Estimates for ideal, clean interfaces

{"formula": "Sn(100) on MoN(10−11) (δ-MoN structure)", "xc": "surrogate r2SCAN+rVV10", "remark": "this method has passed no lab check, and failed one on pairs that react", "reversible work per unit area to separate the interface into two free surfaces [J/m²]": 1.95}
{"formula": "trigonal Ta₂C(0001)/tetragonal Cu₂CdSiTe₄(103)", "xc": "surrogate r2SCAN+rVV10", "remark": "this method failed a lab check: work of separation", "work per unit area to separate the interface into two free surfaces [J/m²]": 2.63}
{"formula": "orthorhombic V₂C(110)/monoclinic TaSe₃(001)", "xc": "surrogate r2SCAN+rVV10", "work per unit area to separate the interface into two free surfaces [J/m²]": 3.11}
{"formula": "cubic Nb₃Ge(100)/tetragonal HfO₂(100)", "xc": "surrogate r2SCAN+rVV10", "remark": "this method failed a lab check: work of separation", "work per unit area to separate the interface into two free surfaces [J/m²]": 2.61}